A fitted model's guesses for possibly hypothetical materials

formula	symmetry	case	functional	remark	result
SrPd2Ge4	Pnc2	-	ML-DFT (r2SCAN)	-	estimated band gap 0.0 eV
CaCrO4 (101) [I4_1/amd] with a RhSi (110) [P2_13] overlayer	-	-	ML-r²SCAN+rVV10	this method failed a lab check	separation work 1.0 J/m2
SiC	P6_3mc, hexagonal	Co(Si)	an ML model of the study of a defect (r²SCAN, against HSE06's band edges)	further charges may be stable	defect formation energy (DFE) with E_F at the center of the band gap, under defect-favoring growth conditions 3.9 eV
glassy Si0.46Sr0.31Sc0.13Mg0.1O1.53	-	-	ML-DFT (r2SCAN)	a learned potential made the glass	formation energy per atom -3.2 eV/atom
interface of InxGa1−xAs (x = 0.3125) with In0.125Al0.3125Ga0.5625As, pseudomorphic on GaAs(001)	-	-	ML-HSE06 with spin–orbit coupling	this method failed a lab check	band offset VBM(In0.3125Ga0.6875As) − VBM(In0.125Al0.3125Ga0.5625As) 0.2 eV
Rb2TeCl6 (110) [Fm-3m] with a SrTiO3 (110) [Pm-3m] overlayer	-	-	ML-r²SCAN+rVV10	this method failed a lab check	separation work 0.5 J/m2
amorphous Ga81Ta19 oxide	-	-	ML-DFT (r2SCAN)	a learned potential made the glass	formation energy per atom -2.4 eV/atom
EuBi2S4Cl	P4/mmm	-	ML-hybrid DFT (HSE06)	-	optical permittivity ε_opt 8
Na2SrCeF8	I-4m2, tetragonal	Vac(Na)	ML-r²SCAN with HSE06 band edges	further charges may be stable	(+/0) thermodynamic transition level above the valence band edge 0.9 eV
Ta	Im-3m, cubic	isolated Ir solute atom	ML-DFT (r2SCAN)	-	ΔH_sol (elemental solute reference) -1.9 eV
Ca3MoH8W2N10	P3, trigonal	-	ML-DFT (r2SCAN)	-	estimated band gap 2.4 eV
(0 1 0) La2TeO6 surface	P1, triclinic	-	ML-DFT (r2SCAN)	-	ionization potential 6.1 eV